Properties predicted by machine learning for known or invented materials.

Compound	Space group	Case	Theory	Remark	Result
InP–a-Ba0.6Hf0.4O1.4 interface	-	-	ML-r2SCAN with hybrid band edges	a learned potential made the glass; this method failed a lab check	electron barrier 2.29 eV
V (111)/Ag2BaSnSe4 (010) stack	-	-	ML-r2SCAN+rVV10 with HSE06 band edges	this method failed a lab check	electron barrier 0.62 eV
Ra2LaHg2Zn	#123	(110) slab	ML-RPBE	-	adsorption energy of S by RPBE -2.36 eV
Al3Ir3Sb4	#220	Y on the Al site	ML-DD-RSH-CAM	further charges may be stable	transition level above valence band (+1/0) 0.01 eV
CaYAu4Zn2	P4/mmm	-	ML-r2SCAN	-	plasma frequency 6.24 eV
LaCu2InO5	P-1	(011) surface	ML-r2SCAN	-	ionization potential 4.90 eV
Ba2Sr4Sc3Co3As3O9	Pmn21	-	ML-HSE06	-	electronic permittivity 5.68
Ag8Pt(BC4Cl4)7(CCl)4	P1	-	ML-r2SCAN	-	formation energy -0.47 eV/atom
Ga2PbSb	P4mm	-	ML-r2SCAN	-	shear modulus 14.2 GPa
Ca2Pt7BiP3	I-4m2	-	ML-r2SCAN	-	bulk modulus 151 GPa
Mo(110) on ZnAl2O4(001) (spinel structure)	-	-	ML-r2SCAN+rVV10 with HSE06 band edges	-	electron barrier 2.20 eV
crystalline AuRu/a-ZrO2 gate stack, with 4.5 interfacial O atoms per nm²	-	-	ML-r2SCAN	a learned potential made the glass; this method failed a lab check	effective work function 5.52 eV
ErRhAs	#62	(301) slab	ML-r2SCAN	-	work function 3.69 eV
LaGaO3/KTa0.5Nb0.5O3 heterostructure grown on La0.5Bi0.5InO3(001)	-	-	an ML model of a dielectric-dependent hybrid+SOC	this method failed a lab check	electron barrier from the first layer into the second -1.92 eV
In0.25Al0.4375Ga0.3125Sb/GaAs0.3125P0.4375Sb0.25 heterostructure grown on InP(110)	-	-	ML-HSE06+SOC	this method failed a lab check	hole barrier from the first layer into the second 0.57 eV
Ba7In6Sn2Au2	#38	-	ML-r2SCAN	-	bulk modulus 30.3 GPa